A fitted model's guesses for known or invented materials (not first-principles results).

ML-r2SCAN meta-GGA run on AgCsSSe2Zr in Cmcm, (130) slab, from the bulk band edges finished: ionization energy = 4.34 eV
ML-r2SCAN meta-GGA run on magnesium pyrophosphate in P2_1/c, (11-3) slab, from the bulk band edges finished: ionization energy = 8.10 eV
ML-HSE06 hybrid DFT run on ordered AgInTe0.5S1.5 in C2, (001) slab, from the bulk band edges finished: ionization energy = 6.06 eV
ML-r²SCAN+rVV10 run on F8O2ReSb in P-1, (-111) slab, from the bulk band edges finished: ionization energy = 10.23 eV
ML-HSE06 hybrid DFT run on Cl6CuW in P-1, (010) slab, from the bulk band edges finished: ionization energy = 6.99 eV
ML-r2SCAN meta-GGA run on BiS4V in Pnna, (121) slab, from the bulk band edges finished: ionization energy = 6.16 eV
ML-HSE06 hybrid DFT run on KAgSe4 in P21/m, (100) surface, from the bulk band edges finished: ionization energy = 5.13 eV
ML-r2SCAN meta-GGA run on LaS9Ta3 in Pnma, (210) slab, from the bulk band edges finished: ionization energy = 5.92 eV
ML-HSE06 hybrid DFT run on NbNi2O6Sc in P-1, (010) slab, from the bulk band edges finished: ionization energy = 6.97 eV
ML-HSE06 hybrid DFT run on BiCu3S3 in P212121, (100) surface, from the bulk band edges finished: ionization energy = 5.44 eV
ML-r2SCAN meta-GGA run on AgF4Tl in I4_1/amd, (110) slab, from the bulk band edges finished: ionization energy = 7.05 eV
ML-HSE06 hybrid DFT run on Mg2MoNa3O6 in I4_1/amd, (102) slab, from the bulk band edges finished: ionization energy = 3.67 eV
ML-r2SCAN meta-GGA run on N3TaTh in R-3c, (0001) slab, from the bulk band edges finished: ionization energy = 4.32 eV
ML-r²SCAN+rVV10 run on beryllium selenide in P6_3mc, (10-10) slab, from the bulk band edges finished: ionization energy = 6.10 eV
ML-r2SCAN meta-GGA run on ordered Ba1.5Sr0.5Si in Ibam, (010) slab, from the bulk band edges finished: ionization energy = 1.95 eV
ML-HSE06 hybrid DFT run on GaO6SnTa in C2/c, (100) slab, from the bulk band edges finished: ionization energy = 8.88 eV
ML-HSE06 hybrid DFT run on strontium metaniobate in Pmma, (001) slab, from the bulk band edges finished: ionization energy = 7.60 eV
ML-r2SCAN meta-GGA run on LaOPZn in P4/nmm, (101) slab, from the bulk band edges finished: ionization energy = 3.81 eV
ML-HSE06 hybrid DFT run on CuAl5S8 in F-43m, (110) surface, from the bulk band edges finished: ionization energy = 6.29 eV
ML-r2SCAN meta-GGA run on Br2Cs3NaO in P2_12_12_1, (001) slab, from the bulk band edges finished: ionization energy = 2.92 eV
ML-HSE06 hybrid DFT run on ordered Cs1.5Rb1.5SbTe2Se2 in P-1, (1-10) slab, from the bulk band edges finished: ionization energy = 4.50 eV
ML-r2SCAN meta-GGA run on NaLuO2 in I41/amd, (001) surface, from the bulk band edges finished: ionization energy = 4.49 eV
ML-HSE06 hybrid DFT run on BeGeO5Ti in Pnma, (001) slab, from the bulk band edges finished: ionization energy = 8.35 eV
ML-r²SCAN+rVV10 run on BiK3Te3 in P2_13, (111) slab, from the bulk band edges finished: ionization energy = 4.42 eV